| Crystal | Symmetry | Functional | Remark | Minimum phonon thermal conductivity [W m⁻¹ K⁻¹] |
|---|---|---|---|---|
| SrPdF6 | P-31c | ML-r²SCAN | - | 0.564 |
| Zr2Zn | I4/mmm, #139 | ML-r²SCAN | probably metallic, and in good metals electrons carry most of the heat | 0.742 |
| AgRhS4 | P2/m, #10 | ML-r²SCAN | - | 0.775 |
| CaAs2 | P-62m, #189 | ML-r2SCAN+rVV10 | probably metallic, and in good metals electrons carry most of the heat | 0.639 |
| SrSbTe | P4/nmm, #129 | ML-r²SCAN | probably metallic, and in good metals electrons carry most of the heat | 0.401 |
| Sc13In2 | P-1, #2 | ML-r²SCAN | probably metallic, and in good metals electrons carry most of the heat | 0.741 |
| LuPd3 | Pm-3m | ML-r²SCAN | probably metallic, and in good metals electrons carry most of the heat | 0.741 |
| SrNiCuP2 | I-4m2, #119 | ML-r²SCAN | probably metallic, and in good metals electrons carry most of the heat | 1.07 |